Values estimated by a neural network for materials that may not exist.

[ML-r2SCAN+rVV10] hexagonal Ti2AlC (0001)/orthorhombic NiGe (011) interface, fit 3 (remark: this method failed a lab check): W_sep = 3.81 J/m2
[ML-r2SCAN+rVV10] cubic Cu (111)/tetragonal Cu2WS4 (001) interface (remark: this method failed a lab check): W_sep = 0.87 J/m2
[ML-r2SCAN+rVV10] orthorhombic YGe3 (010)/hexagonal WS2 (0001) interface (remark: this method failed a lab check): W_sep = 1.11 J/m2
[ML-r2SCAN+rVV10] orthorhombic Rb2Se3 (110)/orthorhombic ScAlO3 (110) interface (remark: this method failed a lab check): W_sep = 0.56 J/m2